Learned estimates of DFT results for materials that may not exist (not calculations):

formula & symmetry & theory & result \\
\hline
Zn$_{3}$CaSe$_{4}$ & P-43m & ML-r2SCAN and r2SCAN+rVV10 & high-frequency dielectric constant ε$_{∞}$ 5.63 \\
orthorhombic Pd₂DyGe & Pnma & ML-r2SCAN & compression modulus 129 GPa \\